At the ML-r²SCAN with HSE06 band edges level, an oxygen self-interstitial (O$_{i}$) in Zn$_3$O$_2$S (space group #4) (under the most favorable growth conditions for the defect) (remark: further charges may be stable) shows a defect formation energy with E$_F$ halfway between the VBM and CBM of 2.37 eV.
According to ML-r²SCAN+rVV10, from the Fermi surface, InSn$_3$PbS$_5$ (space group #160) has a directionally averaged Drude plasma energy of 2.55 eV.
According to ML-HSE06 on a learned potential's paths, mercury vacancy (V$_{Hg}$) diffusion in cinnabar-type mercury monoxide (ion charge: 2, path: the easiest) has an E$_m$ of 0.70 eV.
At the ML-DFT-r2SCAN level, BaCa$_5$O$_6$ (space group #12) shows a shear modulus of 62 GPa.
According to ML-DFT-r2SCAN, a (0001) slab of Li$_4$CuGa$_2$ (space group #166) has a work function φ of 2.68 eV.
At the ML-DFT-r2SCAN level, Zr$_5$MgSb$_3$ (space group #193) shows an average linear thermal expansivity at room temperature of 9.6 ppm/°C.
According to ML-DFT-HSE06, interstitial Br in Cs2TiBr6 (space group Fm-3m) (remark: further charges may be stable) has a (0/-) acceptor level above the valence band of 1.73 eV.
According to ML-DFT-r2SCAN, V$_2$SeSb (space group #166) has a plasma frequency ω$_p$ of 1.82 eV.
At the ML-r²SCAN with HSE06 band edges level, holmium on the magnesium site (Ho$_{Mg}$) in Mg$_2$Zr$_3$O$_8$ (space group #186) (under the most favorable growth conditions for the defect) (remark: further charges may be stable) shows a defect formation energy with E$_F$ halfway between the VBM and CBM of -1.17 eV.
At the ML-HSE06 + spin-orbit coupling level, the Zn$_{0.375}$Cd$_{0.625}$S$_{0.6875}$Te$_{0.3125}$/In$_x$Ga$_{1-x}$P (x = 0.8125) heterojunction, pseudomorphic on InP(110) (remark: this method failed a lab check) shows a valence band step from In$_{0.8125}$Ga$_{0.1875}$P to Zn$_{0.375}$Cd$_{0.625}$S$_{0.6875}$Te$_{0.3125}$ of -0.17 eV.
According to ML-DFT-HSE06, a (011) slab of Sr$_2$SiO$_4$ (distrontium silicate) (space group #70) (from the bulk band edges) has an IP of 5.19 eV.
At the ML-r²SCAN with HSE06 band edges level, nitrogen on the oxygen site (N$_{O}$) in Sr$_4$Ta$_2$O$_9$ (space group #176) (remark: further charges may be stable) shows a (0/-) acceptor level above the valence band of 2.22 eV.
At the ML-r²SCAN with HSE06 band edges level, Te on O's site in Y2OS2 (space group P21/c) (in the growth that favours it most) (remark: further charges may be stable) shows a defect formation energy with E$_F$ halfway between the VBM and CBM of 2.90 eV.
According to ML-DFT-r2SCAN, CaCO$_3$ (calcium carbonate) (space group #12) has an electron band mass of 1.54 m_0.
At the ML-RPBE level, a (112) slab of VCr$_5$Si$_2$ (space group #115) shows a RPBE ΔE$_{ads}$(*N) of -1.69 eV.
At the ML-r²SCAN with HSE06 band edges level, 6H-SiC(0001) with a Pd$_3$P overlayer (remark: this method failed a lab check) shows a Φ$_{Bn}$ of 1.25 eV.
According to ML-DFT-r2SCAN, a (10-11) slab of Nb$_4$AlSnC$_2$ (space group #187) has an energy of adsorption of CO (r²SCAN meta-GGA) of -2.23 eV.
According to ML-DFT-HSE06, La$_2$NiGeO$_6$ (space group #12) has an estimated E$_g$ of 4.72 eV.
According to ML-DFT-r2SCAN, the interchange of one As atom and one B atom in B$_4$As$_3$P (space group #215) (charge: 0) has an energy required to interchange two atoms on nearby lattice sites of 3.36 eV.
At the ML-r²SCAN+rVV10 with HSE06 band edges level, Ti-terminated CaTiO$_3$(010) covered by Au(111) shows a Φ$_{Bn}$ of 1.00 eV.
According to ML-DFT-HSE06, SnAg$_2$(CN)$_4$ (space group #15) has an optical dielectric constant of 3.72.
At the ML-DFT-r2SCAN level, SrLa$_2$In (space group #166) shows a plasma frequency ω$_p$ of 2.08 eV.
At the ML-r²SCAN+U level, Ba$_2$CuTaO$_6$ (space group #225) shows an estimated E$_g$ of 1.04 eV.
At the ML-DFT-r2SCAN level, the interchange of one Ga atom and one Sc atom in Sc$_2$Ga$_3$Si$_7$Ir$_3$ (space group #221) (charge: 0) shows an energy required to interchange two atoms on nearby lattice sites of 1.12 eV.
According to ML-r²SCAN+rVV10, an orthorhombic CaAg(010)/hexagonal Ru(0001) junction (remark: this method failed a lab check) has a work per unit area to separate the interface into two free surfaces of 2.41 J/m2.
At the ML-DFT-r2SCAN level, a (113) slab of BaHgSc$_2$O$_5$ (space group #123) shows an IP of 4.86 eV.
According to ML-r²SCAN+D3, a-Te$_{0.84}$Si$_{0.13}$Ge$_{0.03}$ (remark: a learned potential made the glass) has an energy of formation (E$_{form}$) of 0.07 eV atom⁻¹.
According to an ML model of a learned potential, amorphous Sb88La12 oxynitride with 37% N has a mass density ρ$_m$ of 5.26 g/cc.
According to ML-DFT-r2SCAN, Zr$_8$CuNiAu$_2$ (space group #123) has a bulk modulus K of 123 GPa.
According to ML-r²SCAN+rVV10, a tetragonal BaNb$_4$O$_6$(001)/fcc Co(111) junction (remark: this method failed a lab check) has a work per unit area to separate the interface into two free surfaces of 1.85 J/m2.
According to ML-DFT-HSE06, KVF$_4$ (space group #15) has an optical dielectric constant of 2.18.
At the ML-r²SCAN+U level, a neutral Ti vacancy in BiTiO3 (space group Pnma) (Ti-rich) shows a formation energy of 3.55 eV.